Estimates, from a fitted model

Per our discussion, FeP2Te has an ML-estimated lattice thermal conductivity of 13.8 W/(m K). Per our discussion, CoSi0.9Ge0.1 has an ML-estimated lattice thermal conductivity of 7.5 W/(m K).